formula	symmetry	functional	remark	highest zone-center phonon frequency [cm-1]
monoclinic Y3BeInTe7	P21, No. 4	ML-r2SCAN	without LO-TO splitting	421
AlHfVO6	P2/c	ML-r2SCAN	without LO-TO splitting	846